| crystal | symmetry | theory | result |
|---|---|---|---|
| CaSrZnGe | F-43m | ML-DFT-r2SCAN | A_U 0.11 |
| Sc₂Si₂O₇ | C2/m | ML-DFT-r2SCAN | I_IR of the strongest band 2369 km/mol |
| Au3Al | Pmmn | ML-DFT-r2SCAN | vib. free energy (100 K) 10 meV atom⁻¹ |
| SrPdBi₃ | Pmn2₁ | ML-r2SCAN+rVV10 | cohesion energy 3.3 eV/atom |